BaSr2O3 (Immm), potassium replacing barium / ML-DD-RSH-CAM (remark: further charges may be stable) / acceptor ionization energy (0/-): 1.37 eV
K5Br4F (Immm) / ML-r²SCAN+rVV10 / conduction-band effective mass: 0.42 m₀
single-layer ZrS3 supported on Al(111) / ML-r²SCAN+rVV10 with HSE06 band edges (remark: this method failed a lab check) / barrier height ΦBn: 0.08 eV
Sc3FeC4/ZnO(000-1) Schottky junction / ML-r2SCAN meta-GGA / γ_int: -4.71 J m⁻²
cubic Rb2TeCl6(110) grown on tetragonal CuGaS2(103) / ML-r²SCAN+rVV10 with HSE06 band edges / valence band offset Ev(Rb2TeCl6) − Ev(CuGaS2): -1.85 eV
P2Mg6Sn3 (Cm) / ML-r2SCAN meta-GGA / electron-phonon resistivity at 300 K: 78 micro-ohm cm
Sc8Si4SeS3 (P-42m) / ML-r2SCAN meta-GGA / mean linear CTE at room temperature: 10.6 ppm/K
In0.3125Ga0.6875As/Si0.75Ge0.25 on Si0.25Ge0.75(001) / ML-HSE06 with spin–orbit coupling (remark: this method failed a lab check) / valence band offset Ev(In0.3125Ga0.6875As) − Ev(Si0.75Ge0.25): 0.17 eV
ScTi2N3 (Immm) / ML-r2SCAN meta-GGA / electron-phonon resistivity at 300 K: 19.5 micro-ohm cm
Zn2BeSiTe4 (I-42m), Be on Si's site, in the growth that favours it most / ML-r²SCAN with HSE06 band edges (remark: further charges may be stable) / defect formation energy E^f for a mid-gap Fermi level: -0.03 eV
V3NbC (Pm-3m), neutral carbon vacancy, at the C-rich extreme / ML-r2SCAN meta-GGA / formation energy: 2.47 eV
Ge2(TaO4)Cl (C2/c) / ML-r²SCAN+U / bulk modulus K: 42.9 GPa